Machine-learning estimates, not calculations

We ran estimated r2SCAN+rVV10 on Pt(100) [Fm$\bar{3}$m] on K$_{3}$Bi(10$\bar{1}$0) [P6$_{3}$/mmc] (remark: this method failed a lab check: work of separation) and found that its work per unit area to separate the interface into two free surfaces is 1.79 J/m2.
When HfTe$_{2}$(0001) [P$\bar{3}$m1] on TlBiTe$_{2}$(01$\bar{1}$2) [R$\bar{3}$m] is calculated with estimated r2SCAN+rVV10 (remark: this method failed a lab check: work of separation), the work per unit area to separate the interface into two free surfaces is 0.2 J/m2.
We ran estimated r2SCAN+rVV10 on Zr$_{2}$Si(101) [I4/mcm] on Nb$_{3}$B$_{2}$(100) [P4/mbm] and found that its work per unit area to separate the interface into two free surfaces is 4.13 J/m2.
When Cmcm YGe(001) on P63/mmc Ti2GaN(0001) is calculated with estimated r2SCAN+rVV10, the work per unit area to separate the interface into two free surfaces is 2.92 J/m2.
We ran estimated r2SCAN+rVV10 on Fm-3m Ir(111) on Fd-3m ZnAl2S4(111) (remark: this method failed a lab check: work of separation) and found that its work per unit area to separate the interface into two free surfaces is 1.9 J/m2.
When Bi$_{2}$GeTe$_{4}$(0001) [R$\bar{3}$m] on ThSe$_{2}$(001) [Pnma] is calculated with estimated r2SCAN+rVV10, the work per unit area to separate the interface into two free surfaces is 0.55 J/m2.
We ran estimated r2SCAN+rVV10 on ZnS(110) [F$\bar{4}$3m] on Cs$_{2}$S$_{3}$(010) [Cmc2$_{1}$] and found that its work per unit area to separate the interface into two free surfaces is 0.2 J/m2.
We ran estimated r2SCAN+rVV10 on BaF$_{2}$(111) [Fm$\bar{3}$m] on RbTbSe$_{2}$(0001) [R$\bar{3}$m] and found that its work per unit area to separate the interface into two free surfaces is 0.2 J/m2.
When R-3c Ti2O3(01-12) on 4H SiC(11-20) is calculated with estimated r2SCAN+rVV10 (remark: this method failed a lab check: work of separation), the work per unit area to separate the interface into two free surfaces is 2.63 J/m2.
We ran estimated r2SCAN+rVV10 on Sr$_{2}$B$_{2}$O$_{5}$(001) [P2$_{1}$/c] on ZnO(10$\bar{1}$0) [P6$_{3}$mc] and found that its work per unit area to separate the interface into two free surfaces is 1.51 J/m2.
When Fd-3m LuRh2(110) on R-3c LaCuO3(10-14) is calculated with estimated r2SCAN+rVV10, the work per unit area to separate the interface into two free surfaces is 3.99 J/m2.
We ran estimated r2SCAN+rVV10 on Th(100) [Fm$\bar{3}$m] on Nb$_{3}$Ge(100) [Pm$\bar{3}$n] and found that its work per unit area to separate the interface into two free surfaces is 3.2 J/m2.
When Mo(111) [Im$\bar{3}$m] on MgGeP$_{2}$(100) [I$\bar{4}$2d] is calculated with estimated r2SCAN+rVV10 (remark: this method failed a lab check: work of separation), the work per unit area to separate the interface into two free surfaces is 3.61 J/m2.
When NiSb(10$\bar{1}$1) [P6$_{3}$/mmc] on ScGe$_{2}$(021) [Cmcm] is calculated with estimated r2SCAN+rVV10, the work per unit area to separate the interface into two free surfaces is 2.24 J/m2.
When TaO$_{2}$(100) [P4$_{2}$/mnm] on ScGe(010) [Cmcm] is calculated with estimated r2SCAN+rVV10, the work per unit area to separate the interface into two free surfaces is 1.48 J/m2.
We ran estimated r2SCAN+rVV10 on K$_{2}$SO$_{4}$(100) [Pnma] on CaI$_{2}$(0001) [P$\bar{3}$m1] and found that its work per unit area to separate the interface into two free surfaces is 0.15 J/m2.
When TiN(001) deposited on B-ended HfB$_{2}$(0001) is calculated with estimated r2SCAN+rVV10 (remark: this method has passed no lab check, and failed one on pairs that react), the reversible work per unit area to separate the interface into two free surfaces is 2.48 J/m2.
When Pm-3m VRh3(111) on P-3m1 SnS2(0001) is calculated with estimated r2SCAN+rVV10 (remark: this method failed a lab check: work of separation), the work per unit area to separate the interface into two free surfaces is 2.24 J/m2.
When CoSi(100) [P2$_{1}$3] on PbClF(001) [P4/nmm] is calculated with estimated r2SCAN+rVV10 (remark: this method failed a lab check: work of separation), the work per unit area to separate the interface into two free surfaces is 0.47 J/m2.
When Zr$_{3}$Al$_{3}$C$_{5}$(0001) [P6$_{3}$/mmc] on Ti$_{5}$Se$_{4}$(110) [I4/m] is calculated with estimated r2SCAN+rVV10, the work per unit area to separate the interface into two free surfaces is 1.19 J/m2.
We ran estimated r2SCAN+rVV10 on W(110) [Pm$\bar{3}$n] on LiPb(10$\bar{1}$1) [R$\bar{3}$m] and found that its work per unit area to separate the interface into two free surfaces is 2.45 J/m2.
We ran estimated r2SCAN+rVV10 on Ru(0001) deposited on CaWO$_{4}$(001) (remark: this method failed a lab check: a work of adhesion's change between two substrates) and found that its reversible work per unit area to separate the interface into two free surfaces is 0.94 J/m2.
When Ni$_{2}$In$_{3}$(0001) [P$\bar{3}$m1] on LuS(100) [Fm$\bar{3}$m] is calculated with estimated r2SCAN+rVV10, the work per unit area to separate the interface into two free surfaces is 1.51 J/m2.
We ran estimated r2SCAN+rVV10 on Cu$_{3}$VS$_{4}$(110) [P$\bar{4}$3m] on YTaO$_{4}$(010) [P2/c] and found that its work per unit area to separate the interface into two free surfaces is 0.55 J/m2.